Estimates, from a fitted model

Using La0.02Ir1.02S1.98? Its ML-estimated surface electron affinity is 3.49 electron volts.
Using Cl7Ge2SBrN4? Its ML-estimated surface electron affinity is 3.77 electron volts.